Rough figures, taken from calculations and perturbed at random.

The approximate hybrid DFT (HSE06) binding energy (positive if they attract) (between neutral defects) for a defect pair of a tin substitutional on gallium and a zinc substitutional on gallium (Sn_Ga–Zn_Ga) in zinc-blende GaAs is about 1.32 eV.
Our approximate hybrid DFT (HSE06) estimate of the binding energy (positive if they attract) (between neutral defects) for Ti on Mo's site next to a vacancy of Mo in 2H-MoS2 (P63/mmc) is 0.58 eV.
For Al on Ga's site next to S on N's site in wurtzite GaN (P63mc), the binding energy (positive if they attract) (between neutral defects) at the approximate hybrid DFT (HSE06) level of theory is 0.0 eV.
Approximate hybrid DFT (HSE06) predicts the binding energy (positive if they attract) (between neutral defects) for a defect pair of a substitutional aluminum dopant and hydrogen at an interstitial site (Al_C–Hᵢ) in cubic C (Fd3̄m, No. 227) to be about 3.13 eV.
System: a defect pair of a gallium substitutional on aluminum and a germanium substitutional on aluminum (Ga_Al–Ge_Al) in wurtzite AlN; functional: approximate hybrid DFT (HSE06); binding energy (positive if they attract) (between neutral defects): about 0.3 eV.
For Ca on Al's site next to a vacancy of O in α-Al2O3 (R-3c), the binding energy (positive if they attract) (between neutral defects) expected from approximate hybrid DFT (HSE06) is 4.94 eV.
For B on Si's site next to Se on Si's site in diamond cubic Si (Fd-3m), the approximate hybrid DFT (HSE06) binding energy (positive if they attract) (between neutral defects) is 1.39 eV.
The predicted binding energy (positive if they attract) (between neutral defects) for C on Si's site next to N on Si's site in diamond cubic Si (Fd-3m), using approximate hybrid DFT (HSE06), is about 0.60 eV.
Estimated binding energy (positive if they attract) (between neutral defects) for a defect pair of a silicon substitutional on yttrium and a vacant yttrium site (Si_Y–Va_Y) in cubic Y₂O₃ (Ia3̄, No. 206) (remark: the host may rearrange around Si_Y–v_Y(0)) (approximate hybrid DFT (HSE06)): about 4.64 eV.
The approximate hybrid DFT (HSE06) binding energy (positive if they attract) (between neutral defects) for As on Si's site next to Zn on Si's site in diamond cubic Si (Fd-3m) is about 1.9 eV.
Turning to Ti on Mo's site next to a vacancy of Mo in 2H-MoS2 (P63/mmc), the approximate hybrid DFT (HSE06) binding energy (positive if they attract) (between neutral defects) amounts to 0.5 eV.
The approximate hybrid DFT (HSE06) number for the binding energy (positive if they attract) (between neutral defects) of a defect pair of a cadmium substitutional on gallium and a silicon substitutional on gallium (Cd_Ga–Si_Ga) in 3C-GaP is 2.63 eV.
The approximate hybrid DFT (HSE06) binding energy (positive if they attract) (between neutral defects) for N on O's site next to a vacancy of Zn in InGaZnO4 (P2/m, an ordered alloy) (remark: the host may rearrange around N_O–v_Zn(0); N_O–v_Zn can rearrange into a lower defect; the host may rearrange around v_Zn(0)) is about 1.9 eV.
The table lists the approximate hybrid DFT (HSE06) binding energy (positive if they attract) (between neutral defects) for Li on Ga's site next to interstitial F in wurtzite GaN (P63mc) (remark: Li_Ga–F_i(0) can rearrange into a lower defect; Li_Ga–F_i can rearrange into a lower defect; F_i can rearrange into a lower defect) as 2.8 eV.
For the binding energy (positive if they attract) (between neutral defects) of a defect pair of a calcium substitutional on zirconium and a gallium substitutional on zirconium (Ca_Zr–Ga_Zr) in monoclinic ZrO₂ (P2₁/c, No. 14) (remark: the host may rearrange around Ca_Zr–Ga_Zr(0); the host may rearrange around Ca_Zr(0)), approximate hybrid DFT (HSE06) yields 0.49 eV.
